Estimates, from a fitted model

For each compound: ML-estimated total thermal conductivity [W/m·K]; ML-estimated atomic volume Ω [Å³/atom]; ML-estimated formation enthalpy [eV per atom]
Rb₆SbW₃Cl₂₃ = 0.59, 29.3, -1.47
Sc₂Cd₄CuHgS₉ = 1.2, 22.1, -1.04
KCu₂F₃ = 0.8, 15.43, -1.87
Yb₀.₀₂Mg₀.₉₈Zn₀.₀₂SnP₂O₀.₀₃ = 5.5, 24.6, -0.43
Li₀.₈₅Ni₀.₁₅Si₂ (Pnma) = 19, 16.13, -0.17
Sc₀.₂₁Al₀.₇₉N (P6₃mc) = 10, 10.97, -1.70
CsYbF₄ = 1.7, 18.19, -3.87
CsNa₂I₃ = 0.67, 40.6, -1.58
potassium metatitanate = 2.3, 16.61, -2.69
Ba₆Bi₂S₁₀ = 0.67, 29.5, -1.74
Ba4BiCoSe3F7 = 1.0, 20.6, -2.91
Hg₀.₈Pd₀.₂I₂ = 0.57, 38.5, -0.30
Dy₃Ca₄FeO₁₀ = 2.4, 13.53, -3.33
NiSe₀.₃S₁.₇ = 4.0, 15.86, -0.42
Sm₃Fe₅O₁₂ = 4.8, 12.23, -2.56
FeAs₄ = 5.6, 17.24, -0.18